All values below are estimates from a machine-learned model of what the named method would give, not calculations or measurements. Some random noise has been added.

For one Pd atom in an interstitial position and the Cu interstitial side by side in SiGe, ordered as zinc blende (the real alloy is random), we find the ML-estimated HSE06 neutral-state binding energy to be 0.6 eV.
Using ML-estimated HSE06, we find that the neutral-pair binding energy for H on a host lattice site immediately neighbouring an extra Cl atom between lattice sites in Si (Fd-3m) is 2.7 eV.
Modelling Cr on the Si sublattice adjacent to one Bi atom in place of a host Si atom in SiGe, ordered as zinc blende (the real alloy is random) (remark: all defects neutral) with ML-estimated HSE06, one finds that the binding energy is about 1.28 eV.
ML-estimated HSE06 pair dissociation energy (energy needed to split the neutral pair into isolated neutral defects) for the Ta interstitial paired with O occupying one Si site at nearest-neighbour distance in silicon: 2.33 eV.
As for the complex formed when the Na interstitial joins a vacancy decorated with one Al on adjacent substitutional sites in silicon, the neutral-interstitial binding energy with ML-estimated HSE06 comes out at 1.82 eV.
We consider S on the Ge sublattice adjacent to Ta substituting for Ge in Ge, for which the ML-estimated HSE06 neutral-state binding energy is 1.1 eV.
The ML-estimated HSE06 functional places the binding energy (drop in energy from two distant neutral defects to one neutral pair) for a monovacancy next to the Co-on-Si substitution in silicon at 2.30 eV.
Using ML-estimated HSE06, we find that the defect-defect binding energy for the 1NN complex of the Cr_Si substitutional defect with the Sn_Ge substitutional defect in SiGe, ordered as zinc blende (the real alloy is random) (remark: all defects neutral) is 0.1 eV.
